Output of a DFT surrogate for known or invented materials (not first-principles results)

With ML-r²SCAN, we obtain for orthorhombic YTi6CrSiIr (space group Immm) a plasma frequency of 2.01 eV.
Calculations on tetragonal MnCu10Pd18Pt5Au3 (space group P-4) with ML-r²SCAN yield a plasma frequency of 3.96 eV.
With ML-r²SCAN, we obtain for trigonal SrMgPt2Sn2 intermetallic (space group P-3m1) a plasma frequency of 5.32 eV.
With ML-r²SCAN, we obtain for CaAgAuSi2 (space group I-4m2) a plasma frequency of 5.64 eV.
Calculations on monoclinic ordered Ba2Sn0.5Ge0.5 (space group C2/c) with ML-r²SCAN yield a plasma frequency of 0.95 eV.
With ML-r²SCAN, we obtain for cubic HfZrRhPd intermetallic (space group F-43m) a plasma frequency of 5.61 eV.
Calculations on tetragonal LaSc12Al2Au2 intermetallic (space group P4/mmm) with ML-r²SCAN yield a plasma frequency of 1.82 eV.
Calculations on cubic YNiCuIn intermetallic (space group F-43m) with ML-r²SCAN yield a plasma frequency of 4.96 eV.
With ML-r²SCAN, we obtain for Ni2CuAl5 (space group R-3m) a plasma frequency of 6.21 eV.
With ML-r²SCAN, we obtain for cubic YRhPt4 intermetallic (space group Fd-3m) a plasma frequency of 4.21 eV.
With ML-r²SCAN, we obtain for orthorhombic Ga12Fe3Co3Ni6B8 (space group Pmm2) a plasma frequency of 2.34 eV.
Calculations on triclinic WGe6Cu5 (space group P1) with ML-r²SCAN yield a plasma frequency of 3.32 eV.
Calculations on ScTa3Zn2 (space group Cmce) with ML-r²SCAN yield a plasma frequency of 3.39 eV.
With ML-r²SCAN, we obtain for rhombohedral Ti6Co7 intermetallic (space group R-3m) a plasma frequency of 2.33 eV.
With ML-r²SCAN, we obtain for tetragonal Ta4Nb6V3Zn2 intermetallic (space group P4/mbm) a plasma frequency of 3.11 eV.
Calculations on cubic Ga6Ir2Rh3Au21 intermetallic (space group F-43m) with ML-r²SCAN yield a plasma frequency of 3.63 eV.